Estimated by a model fitted to DFT

surrogate r2SCAN+rVV10 predicts that B$_{27}$-TiB (101) with a rhombohedral Ni$_3$Se$_2$ (10$\bar{1}$1) overlayer has a work of separation of 3.52 J/m².
surrogate r2SCAN+rVV10 predicts that tetragonal Sr$_2$TiO$_4$ (001) with a cubic Ca (100) overlayer (remark: this method failed a lab check: work of separation) has a work of separation of 1.37 J/m².